Estimated by a model fitted to DFT

| compound | method | remark | work of separation [J/m²] |
|---|---|---|---|
| Fm-3m Cu(100) on Pnnm Pd2B(010) | ML-r²SCAN+rVV10 | - | 2.65 |
| Ag(100)/Au(100) stack | ML-r²SCAN+rVV10 | - | 2.78 |
| GdScO3(001)/LaTaO4(100) stack | ML-r²SCAN+rVV10 | - | 1.67 |
| Nb3S4(11-20)/SrTe(100) stack | ML-r²SCAN+rVV10 | this method failed a lab check: work of separation | 0.38 |
| Pb(001) on MoN(10−11) (δ-MoN structure) | ML-r²SCAN+rVV10 | this method has passed no lab check, and failed one on pairs that react | 1.6 |
| MnS(100)/LaTaO4(001) stack | ML-r²SCAN+rVV10 | - | 0.96 |
| P-3m1 Ti2O(0001) on P63/mmc Cr2AlC(0001) | ML-r²SCAN+rVV10 | - | 5.86 |
| Pt3Sn(111) on Li2O(110) | ML-r²SCAN+rVV10 | this method failed a lab check: a work of adhesion's change between two substrates | 1.17 |
| R-3m LiPb(11-20) on R-3m KLaS2(10-14) | ML-r²SCAN+rVV10 | this method failed a lab check: work of separation | 0.48 |
| Fm-3m Co(111) on R3m NiS(11-20) | ML-r²SCAN+rVV10 | - | 2.87 |
| TiSi2(001) [Cmcm]/Rh(100) stack | ML-r²SCAN+rVV10 | - | 5.1 |
| ZnAl2O4(111)/AgScO2(0001) stack | ML-r²SCAN+rVV10 | - | 3.13 |
| DyH2(111)/ZrGe2(010) stack | ML-r²SCAN+rVV10 | - | 2.34 |
| Mg(0001) on NbO(110) | ML-r²SCAN+rVV10 | this method has passed no lab check, and failed one on pairs that react | 1.99 |
| PtSi(100)/tetragonal BaTiO3(100) stack | ML-r²SCAN+rVV10 | this method failed a lab check: work of separation | 2.01 |
| PdTe(10-10)/Na2Te(110) stack | ML-r²SCAN+rVV10 | this method failed a lab check: work of separation | 0.37 |